Source of all values: a machine-learned model estimating the named method's output, not calculations or measurements. Some random noise has been added.

The value we adopt for the ML-predicted r2SCAN meta-GGA relaxed adhesion energy (work per area to split the interface, minimized over which surface keeps the impurity) of Cr(110) deposited over a sheet density of 2.1e14 N atoms per cm² on YSi(111) (remark: not checked against measurements) is 3.1 J/m^2.
The value we adopt for the ML-predicted r2SCAN meta-GGA interfacial work of separation of an interface holding H at 6.6 atoms per nm² between Sn(100) and Ta-terminated Ta2N(0001) (remark: not checked against measurements) is 2.2 J/m^2.
What does ML-predicted HSE06 hybrid DFT give for the pair binding energy (> 0 is attractive) for neutral defects of vanadium on Cd's site next to interstitial Cl in zinc-blende CdTe (F-43m)? about 2.0 eV.
System: a H–H defect pair (H_{i}–H_{i}) in zinc-blende SiGe (an ordered alloy); functional: ML-predicted HSE06 hybrid DFT; complex binding energy for neutral defects (energy cost of separating the pair): about 2.5 eV.
In the case of a lanthanum substitutional on strontium adjacent to the tungsten interstitial (La_{Sr}–W_{i}) in tetragonal strontium titanium trioxide (#140), the complex binding energy for neutral pair from neutral constituents (> 0 is attractive) from ML-predicted HSE06 hybrid DFT is about 0.38 eV.
Our ML-predicted HSE06 hybrid DFT estimate of the binding energy (positive if they attract) (between neutral defects) for interstitial niobium paired with antimony at the germanium position in zinc-blende SiGe (an ordered alloy) is 0.6 eV.
For amorphous Zr0.9Y0.1O1.95 on Si(100) with an extra Li atom between lattice sites at the interface (remark: an idealized interface; a learned potential made the glass), we find the ML-predicted r2SCAN meta-GGA solute segregation energy (energy with the dopant at its preferred interface site less that with it in the semiconductor) to be -1.7 eV.
We consider diamond cubic Si (Fd$\bar{3}$m) containing the Ta_i defect attached to the Ge2V cluster, for which the ML-predicted HSE06 hybrid DFT interstitial detachment energy (cost of moving the added interstitial far from the cluster, all species neutral) is 3.34 eV.
If you need the best-site segregation energy for one Te atom in place of a host Si atom at the interface of Cd on Si(111) (remark: an idealized interface), ML-predicted r2SCAN meta-GGA gives -1.7 eV.
Based on ML-predicted r2SCAN meta-GGA, the energy of segregation (dopant at the optimal interface site minus dopant in the semiconductor) for a single Bi atom replacing Si where ScNi5 meets SiGe(110) (remark: an idealized interface) is estimated at about -1.11 eV.
At the ML-predicted r2SCAN+rVV10 level, the separation energy per unit area (after relaxation, impurity kept on the side that minimizes the energy) for Mo(110) bonded to LaScO3(001) with B at a coverage of 1 ML in between (remark: this method failed a lab check: a work of adhesion's change between two substrates) is 2.0 J/m^2.
With the ML-predicted HSE06 hybrid DFT functional, the binding energy (positive if they attract) (between neutral defects) for a vacancy of Ga next to Li on Ga's site in CuAu-I ordered InGaAs2 (P-4m2, an ordered alloy) works out to 1.5 eV.
